1. Gd6ZnAg5 (space group Immm): ML-r²SCAN elastic constant (C44) 31 GPa
2. GePo2F12 (space group Pnnm, no. 58): ML-r²SCAN elastic constant (C44) 15 GPa